amorphous Ti59Y41
functional: ML-DFT (r2SCAN)
remark: a learned potential made the glass; the modulus is about 15% above a fully relaxed glass's
Young's modulus: 51.7 GPa

67.5TiO<sub>2</sub>-32.5P<sub>2</sub>O<sub>5</sub> glass (mol%)
functional: ML-r²SCAN+rVV10
remark: a learned potential made the glass
Young's modulus: 72 GPa

34Ga<sub>2</sub>O<sub>3</sub>·26Y<sub>2</sub>O<sub>3</sub>·21Al<sub>2</sub>O<sub>3</sub>·19In<sub>2</sub>O<sub>3</sub> glass
functional: ML-r²SCAN+rVV10
remark: a learned potential made the glass
Young's modulus: 115 GPa

Al–La–O–N glass (29.4 at.% Al, 15.1 at.% La, 32.7 at.% O and 22.7 at.% N)
functional: ML-r²SCAN+rVV10
remark: a learned potential made the glass
Young's modulus: 120 GPa

Sb<sub>36</sub>Ga<sub>12</sub>Se<sub>52</sub> glass
functional: ML-r²SCAN+rVV10
remark: a learned potential made the glass
Young's modulus: 24.5 GPa

amorphous Si43Hf39Y18 oxide
functional: ML-r²SCAN+rVV10
remark: a learned potential made the glass
Young's modulus: 99 GPa

Hf<sub>0.92</sub>Y<sub>0.08</sub>O<sub>0.88</sub>N<sub>0.72</sub> glass
functional: ML-r²SCAN+rVV10
remark: a learned potential made the glass
Young's modulus: 160 GPa

glassy W<sub>60</sub>P<sub>25</sub>Co<sub>15</sub>
functional: ML-DFT (r2SCAN)
remark: a learned potential made the glass; the modulus is about 15% above a fully relaxed glass's
Young's modulus: 216 GPa

glassy Fe<sub>68</sub>B<sub>18</sub>Mo<sub>8</sub>La<sub>6</sub>
functional: ML-DFT (r2SCAN)
remark: a learned potential made the glass; the modulus is about 15% above a fully relaxed glass's
Young's modulus: 132 GPa

Mg<sub>0.79</sub>Zr<sub>0.21</sub>O<sub>1.07</sub>N<sub>0.093</sub> glass
functional: ML-r²SCAN+rVV10
remark: a learned potential made the glass
Young's modulus: 129 GPa

79ZnO-12SiO<sub>2</sub>-9SnO<sub>2</sub> glass (mol%)
functional: ML-r²SCAN+rVV10
remark: a learned potential made the glass
Young's modulus: 94 GPa

Si<sub>0.41</sub>Zr<sub>0.33</sub>Sr<sub>0.26</sub>O<sub>1.02</sub>N<sub>0.48</sub> glass
functional: ML-r²SCAN+rVV10
remark: a learned potential made the glass
Young's modulus: 97 GPa